Surrogate-model predictions

A-type lanthanum sesquioxide, defect pair of magnesium substituting for lanthanum and an interstitial beryllium atom (Mg_La–Be_i)
functional: estimated HSE06
remark: shallow levels aren't counted
transition level (−/+) above Ev: 4.24 eV